Estimates, from a fitted model

compound | ML-estimated elastic stiffness c_11 [GPa]
B$_{2}$CO$_{2}$Y is 338
P-62m KSe0.96Te0.04 is 28.5
Ir$_{0.96}$Mn$_{0.04}$ is 547
AuErZr is 147
BeCoPd is 265
Mo$_{3}$Ga$_{5.9}$Te$_{1.1}$ is 193
Cu$_{0.99}$Pd$_{0.01}$ is 171
Mn$_{2}$Tm is 135